Machine-learning estimates, not calculations

| Compound | Method | Remark | Result |
|---|---|---|---|
| F-43m LiAlSi(100) on I-4 Cu2ZnGeTe4(001) | ML-r2SCAN+rVV10 | - | work of separation per unit area 1.8 J m⁻² |
| I4/mmm Sr2TiO4(001) on Fd-3m ZnAl2O4(100) | ML-r2SCAN+rVV10 | - | work of separation per unit area 2.04 J m⁻² |
| P6/mmm LaCu2(10-10) on F-43m AlSb(111)B | ML-r2SCAN+rVV10 | this method failed a lab check: work of separation | work of separation per unit area 1.97 J m⁻² |
| Cmcm ZrSi(001) on Fm-3m PrH2(111) | ML-r2SCAN+rVV10 | - | work of separation per unit area 1.67 J m⁻² |
| tetragonal Co2B(110) covered by hexagonal BaAg5(10-10) | ML-r2SCAN+rVV10 | - | work of separation per unit area 2.7 J m⁻² |
| Fm-3m YP(100) on P63/mmc Re(10-10) | ML-r2SCAN+rVV10 | - | work of separation per unit area 2.88 J m⁻² |
| Ni(001)/FeB-structured ZrSi(111) stack | ML-r2SCAN+rVV10 | this method has passed no lab check, and failed one on pairs that react | interface separation energy 4.13 J m⁻² |
| Pnnm CaBr2(010) on P63mc CdS(10-10) | ML-r2SCAN+rVV10 | - | work of separation per unit area 0.63 J m⁻² |